Estimated by a model fitted to DFT

ML-estimated HSE06 gives the Cd_Ga-Mo_Ga pair in zinc-blende GaAs a binding energy (positive if they attract) (Fermi level at the conduction band's bottom) of -0.09 eV.
ML-predicted HSE06 gives the S_O-Cu_i pair in bixbyite In2O3 a binding energy of the pair in charge state +3 of -0.29 eV.
ML-HSE06 predicts that the Cl_O-Fe_i pair in monoclinic ZrO2 has a binding energy (attraction positive) for Cl_O(+1) + Fe_i(0) → Cl_O–Fe_i(+1) of 0.27 eV.
ML-estimated HSE06 predicts that a complex of a vacant Si site and an interstitial Mn atom at nearest-neighbour separation in β-Si3N4 has a binding energy of the pair in charge state 0 of 5.8 eV.